Machine-learning estimates, not calculations

Q: What does ML-HSE06 give for a substitutional Hf impurity at the Ga site complexed with a substitutional Fe impurity at the Ga site in wurtzite gallium mononitride?
A: The pairing energy (p-type limit, E_F = E_v, isolated defects minus complex) is 0.09 eV.

Task: estimate the ML-estimated HSE06 result for a Li interstitial complexed with a substitutional Mn impurity at the Zn site in wurtzite zinc monoxide (space group P6₃mc).
Answer: pairing energy ((Mn_Zn–Liᵢ)⁺¹ formed from Mn_Zn⁰ + Liᵢ⁺¹, isolated defects minus complex) 0.08 eV

Task: estimate the ML-estimated HSE06 result for Ca on Zr's site next to W on Zr's site in monoclinic ZrO2 (space group P21/c) (remark: shallow levels aren't counted).
Answer: (0/−1) level relative to the valence band maximum 3.4 eV

Q: What does surrogate HSE06 give for the Ge vacancy complexed with a substitutional Be impurity at the Ge site in α-quartz germanium(IV) oxide?
A: The pairing energy (Fermi level at the host's own trapped hole's level, isolated defects minus complex) is 2.37 eV.

Task: estimate the ML-predicted HSE06 result for interstitial vanadium diffusion in β-trisilicon tetranitride (space group P6₃/m) (charge state +3).
Answer: migration barrier 0.75 eV

Task: estimate the ML-HSE06 result for As on Hf's site next to P on O's site in HfSiO4 (space group I41/amd).
Answer: pairing energy (n-type limit, E_F = E_c, isolated defects minus complex) 0.04 eV

Task: estimate the estimated HSE06 result for a substitutional W impurity at the In site complexed with a substitutional Ag impurity at the Zn site in indium gallium zinc oxide (InGaZnO₄) (space group P2/m) (an ordered alloy) (remark: shallow levels aren't counted).
Answer: (+3/+2) level relative to the valence band maximum 0.06 eV

Q: What does ML-estimated HSE06 give for vacancy-mediated vanadium diffusion on the Si sublattice in 4H-carborundum (space group P6₃mc) (charge state 0)?
A: The migration barrier is 5.41 eV.

Q: What does estimated HSE06 give for a substitutional Na impurity at the Hf site complexed with a substitutional Ca impurity at the Hf site in monoclinic hafnium(IV) oxide (space group P2₁/c)?
A: The pairing energy ((Ca_Hf–Na_Hf)⁻¹ formed from Ca_Hf⁰ + Na_Hf⁻¹, isolated defects minus complex) is 1.14 eV.

Q: What does estimated HSE06 give for a substitutional La impurity at the Hf site complexed with a substitutional Cu impurity at the Zr site in hafnium zirconate (HfZrO₄) (space group Pc) (an ordered alloy) (remark: shallow levels aren't counted)?
A: The (−3/−4) level relative to the valence band maximum is 3.27 eV.

Q: What does ML-r²SCAN give for Zr migration by the interstitial mechanism in ZnSe (space group F-43m) (zinc-blende, charge +2)?
A: The migration barrier is 1.36 eV.

Task: estimate the estimated HSE06 result for a Ni interstitial complexed with a substitutional C impurity at the Ga site in beta-gallium sesquioxide (space group C2/m).
Answer: pairing energy ((C_Ga–Niᵢ)⁺¹ formed from C_Ga⁺¹ + Niᵢ⁰, isolated defects minus complex) 1.28 eV

Q: What does surrogate r²SCAN give for Inᵢ migration in zinc-blende cadmium(II) telluride (space group F4̄3m) (charge state +3)?
A: The migration barrier is 1.1 eV.

Task: estimate the ML-predicted HSE06 result for a substitutional Sb impurity at the Al site complexed with a substitutional Fe impurity at the Al site in α-aluminum(III) oxide (remark: shallow levels aren't counted).
Answer: (−2/−3) level relative to the valence band maximum 7.22 eV

Task: estimate the surrogate HSE06 result for Al on Sn's site next to Hf on Sn's site in rutile SnO2 (space group P42/mnm) (remark: shallow levels aren't counted).
Answer: (+1/0) level relative to the valence band maximum 0.37 eV

Q: What does ML-estimated HSE06 give for a substitutional Zn impurity at the Y site complexed with a substitutional Mg impurity at the Y site in cubic yttrium sesquioxide (space group Ia3̄)?
A: The pairing energy ((Mg_Y–Zn_Y)⁻¹ formed from Mg_Y⁻¹ + Zn_Y⁰, isolated defects minus complex) is 0.41 eV.

Task: estimate the ML-HSE06 result for Ga on S's site next to Ti on Zn's site in zinc-blende ZnS (space group F-43m).
Answer: pairing energy ((Ga_S–Ti_Zn)⁺¹ formed from Ga_S⁰ + Ti_Zn⁺¹, isolated defects minus complex) 1.47 eV

Q: What does ML-estimated r²SCAN give for Auᵢ migration in zinc-blende gallium(III) antimonide (space group F4̄3m) (charge state +1)?
A: The migration barrier is 0.34 eV.

Q: What does ML-predicted r²SCAN give for Seᵢ migration in bixbyite diindium trioxide (space group Ia3̄) (charge state +2)?
A: The migration barrier is 1.23 eV.

Q: What does ML-HSE06 give for Na on Si's site next to interstitial Fe in alpha-quartz SiO2 (space group P3221) (remark: shallow levels aren't counted)?
A: The (0/−1) level relative to the valence band maximum is 2.71 eV.

Q: What does estimated HSE06 give for Mnᵢ migration in zinc-blende gallium monoarsenide (space group F4̄3m) (charge state +3)?
A: The migration barrier is 0.89 eV.

Task: estimate the estimated r²SCAN result for Gaᵢ migration in diamond-cubic carbon (space group Fd3̄m) (charge state 0).
Answer: migration barrier 3.15 eV

Q: What does surrogate HSE06 give for a H interstitial complexed with a substitutional Hf impurity at the B site in h-boron nitride (remark: shallow levels aren't counted)?
A: The (0/−1) level's depth below the conduction band minimum is 0.01 eV.

Q: What does surrogate r²SCAN give for As migration by the interstitial mechanism in CaF2 (space group Fm-3m) (fluorite-type, charge +3)?
A: The migration barrier is 1.94 eV.